Neither calculated nor measured, every value below is a machine-learned model's estimate of what the named method would find. Some random noise has been added.

The entry for germanium at a site normally held by Si located at the Si(110)/VN boundary (remark: an idealized interface) records the estimated r2SCAN solute segregation energy (energy with the dopant at its preferred interface site less that with it in the semiconductor) as 0.04 eV.
This section concerns Ga(010) in contact with TaB(111) across an interface containing 6.1e14 atoms/cm² of chlorine (remark: this method has passed no lab check, and failed one on pairs that react), whose work of separation (relaxed separated slabs minus the joined interface, per unit area, with the impurity on its preferred side) in estimated r2SCAN+rVV10 is 1.37 J m-2.
For a system consisting of MgB-ended MgB2(10-14) covered first with carbon at 1/4 monolayer coverage and then with Al(111) (remark: this method has passed no lab check, and failed one on pairs that react), the estimated r2SCAN+rVV10 relaxed work of separation (impurity left on the energetically preferred surface) is about 2.0 J m-2.
Within estimated HSE06, the pair binding energy for an extra vanadium atom on the monolayer in the first coordination shell of a single molybdenum adatom in single-layer MoSe2 (remark: all defects neutral) comes to about 2.21 eV.
Based on estimated HSE06, the association energy for neutral pair from neutral constituents (isolated defects minus complex) for the Cl–Ga complex (Cl_i–Ga_Ge) in Ge (germanium) is estimated at 1.0 eV.
The short answer is that the estimated HSE06 binding energy (positive if they attract) (between neutral defects) for the (F$_\text{i}$ + Zn$_\text{i}$) complex in diamond cubic silicon is 0.79 eV.
Density functional theory with estimated r2SCAN+rVV10 puts the interfacial work of separation (both surfaces relaxed, impurity retained by the one that binds it more strongly) for the Cu(111)/Mo2N(001) stack with boron at a coverage of 0.20 ML between the layers (remark: this method has passed no lab check, and failed one on pairs that react) at about 3.1 J m-2.
Entry for the interface between CuZn(110) and MgO(110) containing 2.7 atoms of sulfur per square nanometre (remark: not checked against measurements): estimated r2SCAN relaxed work of separation (cost per unit area of detaching the film, with the impurity on the more favourable face) = 1.2 J m-2.
The entry for the Pt(001)/WO3(001) boundary decorated with hydrogen at a dose of 1.3e15 cm^-2 (remark: not checked against measurements) records the estimated r2SCAN interfacial work of separation as 0.1 J m-2.
The estimated HSE06 prediction for the binding energy (positive if they attract) (between neutral defects) of the (Sc_i–Zn_i) defect complex in wurtzite zinc oxide is about 0.28 eV.
The value we adopt for the estimated HSE06 E$_{bind}$ (energy cost of separating the pair) for neutral pair from neutral constituents of Sc on Si's site next to interstitial Nb in diamond cubic Si (Fd-3m) is about 2.34 eV.
Using estimated r2SCAN, we find that the interface segregation energy for boron substituting for Si where Pt meets Si(111) (remark: an idealized interface) is -0.58 eV.
Within the estimated HSE06 approximation, the total binding energy (neutral cluster relative to all its separate neutral parts, positive if bound) for a single AlBi3V defect in diamond cubic Si (Fd-3m) takes the value 6.6 eV.
